Surrogate-model predictions

vanadium diboride (10-12) deposited on lithium(110) by surrogate r²SCAN+rVV10 -> work of separation 2.7 J/m^2
δ-NbN(100) deposited on silver(110) by surrogate r²SCAN+rVV10 -> work of separation 1.5 J/m^2
yttrium oxide (110) deposited on aluminum antimonide (110) by surrogate r²SCAN+rVV10 -> work of separation 0.9 J/m^2
Pd7Se4(010) deposited on zirconium dihydride (101) by surrogate r²SCAN+rVV10 -> work of separation 2.2 J/m^2
Fd-3m TiW(110) [bcc (110)] on F-43m GaP(110) by surrogate r²SCAN+rVV10 (remark: this method failed a lab check: work of separation) -> work of separation 2.8 J/m^2
dysprosium dihydride (110) deposited on strontium disulfide (001) by surrogate r²SCAN+rVV10 (remark: this method failed a lab check: work of separation) -> work of separation 1.7 J/m^2
P63/mmc La(0001) on R-3m Bi2Te2Se(0001) by surrogate r²SCAN+rVV10 (remark: this method failed a lab check: work of separation) -> work of separation 1.8 J/m^2
R-3m HgIn(10-14) on R-3m Ca2AsI(0001) by surrogate r²SCAN+rVV10 (remark: this method failed a lab check: work of separation) -> work of separation 0.5 J/m^2
I41/amd YSi2(001) on F-43m ZrCoBi(100) by surrogate r²SCAN+rVV10 (remark: this method failed a lab check: work of separation) -> work of separation 2.5 J/m^2
LuMg(110) deposited on RbLaS2(10-14) by surrogate r²SCAN+rVV10 (remark: this method failed a lab check: work of separation) -> work of separation 0.8 J/m^2
cubic gallium nitride (110) deposited on calcium zirconate (100) by surrogate r²SCAN+rVV10 -> work of separation 1.8 J/m^2
yttrium diboride (10-10) deposited on dicobalt boride (101) by surrogate r²SCAN+rVV10 -> work of separation 5.7 J/m^2
P-3m1 Ta2C(0001) on Fd-3m Pd13Te3(111) by surrogate r²SCAN+rVV10 -> work of separation 4.3 J/m^2
V3Sb(110) deposited on copper aluminum ditelluride (110) by surrogate r²SCAN+rVV10 (remark: this method failed a lab check: work of separation) -> work of separation 3 J/m^2
Sr(001) on SiO2(111) (α-cristobalite structure) by surrogate r²SCAN+rVV10 (remark: this method failed a lab check: a work of adhesion's change between two substrates) -> work of separation 1.4 J/m^2
Cmcm CaAg(010) on F-43m CdS(111)A by surrogate r²SCAN+rVV10 (remark: this method failed a lab check: work of separation) -> work of separation 1.5 J/m^2
silicon ditelluride (0001) deposited on rubidium calcium fluoride (100) by surrogate r²SCAN+rVV10 (remark: this method failed a lab check: work of separation) -> work of separation 0.2 J/m^2
cobalt disilicide (110) deposited on BaAgP(10-10) by surrogate r²SCAN+rVV10 (remark: this method failed a lab check: work of separation) -> work of separation 1.3 J/m^2
Ir3Si(001) deposited on Ta2AlC(0001) by surrogate r²SCAN+rVV10 -> work of separation 7 J/m^2
dimolybdenum boride (101) deposited on TiRu(110) by surrogate r²SCAN+rVV10 -> work of separation 5.1 J/m^2
cesium oxide (0001) deposited on silica(110) (I-42d) by surrogate r²SCAN+rVV10 -> work of separation 0.5 J/m^2
P6/mmm ZrB2(11-20) on P63/mmc Ti2GaN(10-11) by surrogate r²SCAN+rVV10 -> work of separation 3.2 J/m^2
cubic zinc sulfide (110) deposited on Ca2Ga2O5(010) by surrogate r²SCAN+rVV10 -> work of separation 1.3 J/m^2
barium oxide (100) deposited on zirconium oxysulfide (110) by surrogate r²SCAN+rVV10 -> work of separation 1 J/m^2